Estimated by a model fitted to DFT

compound & method & remark & result \\
\hline
cubic cobalt disilicide (110)/cubic aluminum antimonide (110) stack & surrogate r²SCAN+rVV10 & this method failed a lab check: work of separation & separation work 1.58 J/m2 \\
P63/mmc Hf(0001) on P213 PtAl(111) & surrogate r²SCAN+rVV10 & - & separation work 4.46 J/m2 \\
cubic Pd$_{16}$S$_7$(110)/cubic dititanium carbide (110) stack & surrogate r²SCAN+rVV10 & - & separation work 4.95 J/m2 \\
orthorhombic Cr$_3$C(011)/cubic YPt$_2$(110) stack & surrogate r²SCAN+rVV10 & - & separation work 4.16 J/m2 \\
cubic platinum(111)/cubic HoRh(110) stack & surrogate r²SCAN+rVV10 & - & separation work 4.13 J/m2 \\
Fd-3m HfW2(110) on Fm-3m TiN(100) & surrogate r²SCAN+rVV10 & - & separation work 3.18 J/m2 \\
cubic SrTl(110)/rhombohedral sodium lutetium sulfide (10$\bar{1}$4) stack & surrogate r²SCAN+rVV10 & this method failed a lab check: work of separation & separation work 0.73 J/m2 \\
lead(001)/magnesium fluoride (101) & surrogate r²SCAN+rVV10 & this method failed a lab check: a work of adhesion's change between two substrates & ideal work of separation (W$_{sep}$) 0.29 J/m2 \\